These calculated values have been blurred a little, so none is exact

We ran approximate HSE06 on a nearest-neighbor pair of Zr at a Si site and C at a Si site in α-quartz SiO2 in P3221 and found that its transition level above valence band (+1/0) is 0.91 eV.

When S on the C sublattice next to the B_C substitutional defect in 4H-SiC is calculated with approximate HSE06, the +1/0 thermodynamic level (from VBM) is 2.16 eV.